glassy B-Hf (42 at.% Hf, balance B, mass density 2.685 g cm⁻³)
functional: ML-r2SCAN+rVV10
remark: a learned potential made the glass
Young's modulus (Y): 286 GPa

(2-1-12) Mn9B2W5O24 surface (P312)
functional: ML-r2SCAN
ionisation energy: 4.5 eV

ZnAl2Te3Se (P1)
functional: ML-r2SCAN and r2SCAN+rVV10
ion-clamped dielectric constant: 7.0

LiHfSe2 (P-3m1), (10-11) surface
functional: ML-r2SCAN+rVV10
workfunction: 3.3 eV

Al7O3(PO4)5 (P1)
functional: ML-r2SCAN
εs: 4.5

La6InSe5 (C2/m)
functional: ML-r2SCAN+rVV10
intraband plasma frequency: 3.3 eV

ScCo3Ir3As4 (P-6m2)
functional: ML-r2SCAN
elastic shear modulus: 76 GPa

RhBe4Ga (F-43m)
functional: ML-r2SCAN, from the Fermi surface
mean plasma energy ħω_p: 2.7 eV

PbHfO3 (lead hafnium oxide) (P21/c), (100) face
functional: ML-r2SCAN
ionisation energy: 5.3 eV

AgAlS2 (silver aluminum disulfide) (Pna21), (010) face, from the bulk band edges
functional: ML-HSE06
ionisation energy: 7.0 eV

Ta2IrSi2 (P4/mbm)
functional: ML-r2SCAN
compression modulus: 249 GPa

YCuOS (P4/nmm), Hf on Y's site, in the growth that favours it most
functional: ML-r2SCAN with HSE06 band edges
remark: further charges may be stable
formation energy with the Fermi level at midgap: 1.1 eV

Mg14CrSn (Amm2)
functional: ML-r2SCAN
ΔEf: 0.0 eV per atom

(10-10) AgNiBr3 surface (P63/mmc)
functional: ML-r2SCAN+U+rVV10
E_surf: 0.3 J/m2

amorphous SiO2 covered by crystalline TaTc
functional: ML-r2SCAN
remark: a learned potential made the glass
ideal work of separation with unrelaxed surfaces: 2.1 J/m2

N5AuBi (P3m1)
functional: ML-r2SCAN
predicted energy band gap: 0.0 eV

glassy Si25.7Al8.9Ca2.6O53.3N9.4
functional: ML-r2SCAN+rVV10
remark: a learned potential made the glass
mass density: 2.6 g cm⁻³

interface of In0.0625Al0.3125Ga0.625P with Zn0.375Cd0.5Mg0.125S, coherently strained to (001)-oriented GaAs
functional: ML-HSE06 with spin–orbit coupling
remark: this method failed a lab check
valence band lineup (In0.0625Al0.3125Ga0.625P measured from Zn0.375Cd0.5Mg0.125S): 1.1 eV

Ta2Zn3Al3 (Pmmm)
functional: ML-r2SCAN
ΔEf: -0.2 eV per atom

(101) SrPdSn surface (Pnma)
functional: ML-r2SCAN
E_surf: 0.6 J/m2

LiMg2GaSe4 (I-42m)
functional: ML-HSE06
ion-clamped dielectric constant: 4.6

(130) Al4As2Se3 surface (Cc)
functional: ML-r2SCAN+rVV10
ionisation energy: 5.8 eV

tetragonal YPO4(100)/trigonal Ge2As2Te5(0001) interface
functional: ML-r2SCAN+rVV10 with HSE06 band edges
valence band lineup (YPO4 measured from Ge2As2Te5): -3.9 eV

Ba6Ga8Co7Pt8 (C2221), (110) surface
functional: ML-r2SCAN
E_surf: 0.9 J/m2